Rough figures, taken from calculations and perturbed at random

Formula  Space group  Case  Method  Result
wurtzite GaN  P63mc  Sc on the Ga sublattice as a nearest neighbour of an extra N atom between lattice sites  approximate HSE06  binding energy associated with Sc_Ga(0) + N_i(-1) → Sc_Ga–N_i(-1) 0.54 eV
zinc-blende GaP  -  Ag atom at an interstitial site carrying total charge +1  approximate HSE06  rate-limiting migration barrier (in all three dimensions) 1.05 eV